compound, method, remark, work of interfacial separation [J/m²]
P-3m1 SnSe2(0001) on P42/mnm FeF2(001), ML-r²SCAN+rVV10, this method failed a lab check, 0.60
film of TaN(11-20) (P-62m) on SrTiO3(100), ML-r²SCAN+rVV10, this method failed a lab check, 1.24
film of PbClF(001) on TbNiSb(110), ML-r²SCAN+rVV10, this method failed a lab check, 0.76
I4/mcm V5Si3(100) on Pa-3 PtP2(100), ML-r²SCAN+rVV10, this method failed a lab check, 3.78
film of AgGaSe2(101) on cubic C(111), ML-r²SCAN+rVV10, this method failed a lab check, 2.14
film of YAlO3(100) on InGaSb2(112) [zincblende (110)], ML-r²SCAN+rVV10, this method failed a lab check, 0.68
film of Mo2GaC(0001) on MgSiP2(110) (I-42d), ML-r²SCAN+rVV10, this method failed a lab check, 3.29
film of ZnGeN2(010) on SrTiO3(110), ML-r²SCAN+rVV10, this method failed a lab check, 1.59
film of Zn2V2O7(110) on K2PtS2(001), ML-r²SCAN+rVV10, this method failed a lab check, 0.58
"Fm-3m ScSb(100) on R-3 MgTiO3(10-14), fit 2", ML-r²SCAN+rVV10, this method failed a lab check, 0.85
film of WTe2(001) on Ti3SiC2(0001), ML-r²SCAN+rVV10, this method failed a lab check, 1.88
P63/mmc Os(10-10) on I4/mmm SnF4(001), ML-r²SCAN+rVV10, this method failed a lab check, 0.61
film of RbN3(112) on cubic CsPbBr3(100), ML-r²SCAN+rVV10, this method failed a lab check, 0.42
film of ZrSi2(021) on KYS2(10-14), ML-r²SCAN+rVV10, this method failed a lab check, 0.62
film of BaCu2O2(100) on BAs(110), ML-r²SCAN+rVV10, this method failed a lab check, 0.71
film of tetragonal YSi2(001) on ScAlN2(110) [wurtzite (10-10)], ML-r²SCAN+rVV10, this method failed a lab check, 1.79